Estimates, from a fitted model

Table. ML-estimated thermal conductivity [W m⁻¹ K⁻¹].
Cs$_{2}$AgBi$_{0.95}$Tb$_{0.05}$Br$_{6}$: 0.341
K$_{2}$SnSe$_{3}$: 0.84
Al$_{2}$CdGeO$_{6}$: 5.00
Sc$_{2}$Hf$_{2}$Te$_{7}$: 1.13
Na3SnP7: 1.75
Zr$_{2}$Sm$_{1.4}$Dy$_{0.6}$O$_{7}$: 1.54
BiTl4O6(OH)3: 1.17
ZnSnP$_{1.7}$As$_{0.3}$: 3.50
fluorine (F): 2.33
K1.24Na0.76IrO3: 2.67
Hf$_{0.91}$Ti$_{0.09}$ZrO$_{4}$: 3.58
HgSnN2: 12.6
Zn$_{2}$Pt$_{0.62}$Sn$_{0.38}$O$_{4}$: 3.09
VFeTe: 5.6
I$_{3}$N: 1.11
CaIO: 2.61
SrMnBiO$_{3}$F: 1.34
K$_{1.9}$Ag$_{0.1}$CO$_{3}$: 1.26
Al$_{2}$FeSe$_{4}$: 2.94
Bi$_{0.87}$Sb$_{1.13}$Se$_{3}$: 0.61
Rb3VSe4 (I-43m): 0.71
EuNi$_{4}$As$_{2}$: 9.3
AgPS$_{2}$: 0.72
Ba0.42Ru4Sb5.5Si6.5 (Im-3): 5.6